Properties predicted by machine learning for possibly hypothetical materials.

At the ML-PBEsol level, ScZr4Ge3 (I4/mcm) shows an estimated band gap of 0.0 eV.
At the ML-HSE06+SOC level, the Ge0.90625Si0.09375–Al0.5625Ga0.4375As0.75P0.25 heterointerface (substrate: Ge(001)) (remark: this method failed a lab check) shows an electron barrier from the first layer into the second of 0.1 eV.
At the ML-HSE06+D3 level, HgMn2(SeH)Se2Cl (P21/m) shows an estimated band gap of 1.5 eV.
At the ML-r2SCAN level, HfV4N3O2 (Cmmm) shows an estimated band gap of 0.0 eV.
According to ML-r2SCAN, a ditantalum boride/O-terminated diamond(111) stack has an interface energy of -4.6 J/m².
According to ML-r2SCAN with hybrid band edges, the a-Zr0.6Ga0.4O1.8/gallium nitride insulator-semiconductor interface (remark: a learned potential made the glass; this method failed a lab check) has an electron barrier of 1.4 eV.
According to ML-r2SCAN, VSn2 on SiGe(001) has an interface energy of 0.9 J/m².
According to ML-r2SCAN, Ca2Y3Ga3S8 (R-3m) has a formation energy of -1.8 eV per atom.
According to ML-PBEsol, a (150) slab of Sc21Zn2Ni9Ge8 (Cmcm) has a work function of 3.5 eV.
At the ML-r2SCAN level, Zr in Pt at 550 K shows a free energy of segregation to grain boundaries of -0.2 eV.
According to ML-r2SCAN, Ga5Ir3 (P63/mcm) has a resistivity at 300 K of 48 μΩ cm.
According to ML-r2SCAN, Cu2ZnCS4 (Pmn21) (at 300 K) has an isotopically pure lattice thermal conductivity of 5 W/(m K).
At the ML-r2SCAN level, BaMg2IrZn (P4/mmm) shows an estimated band gap of 0.0 eV.
At the ML-HSE06 level, LaGdZnTiO6 (P21) shows an electronic permittivity of 4.6.
At the ML-r2SCAN+U and HSE06 level, Mn2FeCr3O8 (R-3m) shows an electronic permittivity of 4.6.
At the ML-r2SCAN with HSE06 band edges level, a sulfur-on-copper antisite defect in Cu2In2Te3S (C2) (in the growth that favours it most) (remark: further charges may be stable) shows a formation energy with Fermi level in mid gap of 2.0 eV.
According to ML-r2SCAN, Ba3AgSbO6 (R-3c) has a hole mass of 4 m_e.
At the ML-r2SCAN+rVV10 level, palladium bromide (Pnnm) (temperature: 300) shows a mean lattice thermal conductivity with one isotope of each element at 300 K by the Boltzmann equation in r2SCAN of 2.0 W/(m K).
According to ML-r2SCAN+rVV10 with HSE06 band edges, Pnma platinum silicide (101) on P63/mmc tungsten disulfide (0001) (remark: this method failed a lab check) has an electron barrier of 0.7 eV.
According to ML-r2SCAN, a (201) slab of DyMgB4 (Cmmm) has a surface energy of 2.0 J/m².
According to ML-r2SCAN, In at infinite dilution in face-centered cubic palladium has a heat of solution from its element of -2.0 eV.
According to ML-HSE06, the (010) surface of PrTa3O9 (Pnma) (from the bulk band edges) (remark: 4f levels left out) has an ionization potential of 7.4 eV.
At the ML-r2SCAN level, MgNi2Sb2Au6 (Pmm2) shows a plasma frequency of 4.7 eV.
At the ML-r2SCAN+rVV10 level, C2/c bismuth tetratitanate (100) grown on F-43m cadmium sulfide (110) (remark: this method failed a lab check) shows a work of separation of 0.4 J/m².